All results below come from a machine-learned surrogate that estimates what the named method would give; none is a calculation or measurement. Some random noise has been added.

Method: surrogate r2SCAN; property: segregation energy (best interface site versus semiconductor bulk, negative values favour pile-up); structure: a substitutional Mg atom placed at the Tl-on-Si(001) interface (remark: an idealized interface); value: about -2.6 eV.
The table lists the surrogate r2SCAN interfacial segregation energy (energy at the preferred interface site, taking the semiconductor interior as zero) for a single Mn interstitial located at the Ge(110)/Co (hcp) boundary (remark: an idealized interface) as -2.96 eV.
Going by surrogate r2SCAN, the dopant segregation energy for a substitutional Te atom at the buried interface of LaGa2-covered Si(001) (remark: an idealized interface) should be about -1.55 eV.
The minimum segregation energy (interface minus semiconductor interior, at the most favourable site) for Bi occupying one Si site at the interface of SiGe(001) with an overlayer of Na (remark: an idealized interface), according to surrogate r2SCAN, is -1.27 eV.
Surrogate r2SCAN interface segregation energy (referenced to the dopant inside the semiconductor, negative if the best interface site attracts it) for interstitial W at the interface between CaSi and SiGe(001) (remark: an idealized interface): about -1.0 eV.
For interstitial Ru at the Er3Si5 (AlB2 type with ordered vacancies)/Ge(110) interface (remark: an idealized interface), we find the surrogate r2SCAN segregation energy per atom (most stable interface position minus a position inside the semiconductor) to be -3.2 eV.
When the Be_Si substitutional defect at the interface that SiGe(001) forms with VRh3 (relaxed from COD 1523066) (remark: an idealized interface) is treated with surrogate r2SCAN, the segregation energy (best interface site versus semiconductor bulk, negative values favour pile-up) is -0.90 eV.
